Al(111) on SrHfO3(001) (orthorhombic perovskite structure); ML-r2SCAN+rVV10 with HSE06 band edges; n-SBH 1.36 eV
Pb(001) deposited on β-silicon nitride-structured Si3N4(10−10); ML-r2SCAN+rVV10 with HSE06 band edges; n-SBH 3.60 eV
CuZn(110) deposited on Mg-terminated KMgF3(001); ML-r2SCAN+rVV10 with HSE06 band edges; n-SBH 4.78 eV
Ga(010) deposited on MgGa2O4(001); ML-r2SCAN+rVV10 with HSE06 band edges; n-SBH 1.66 eV
Cr(110) deposited on Sr-terminated SrZrO3(101); ML-r2SCAN+rVV10 with HSE06 band edges; n-SBH 1.24 eV
W(110) deposited on KCl(110); ML-r2SCAN+rVV10 with HSE06 band edges; n-SBH 2.09 eV
Fe(110) on Sn-ended SrSnO3(010) (orthorhombic perovskite structure); ML-r2SCAN+rVV10 with HSE06 band edges; n-SBH 0.58 eV
CuPd(110) deposited on rutile-structured SiO2(110); ML-r2SCAN+rVV10 with HSE06 band edges; n-SBH 3.72 eV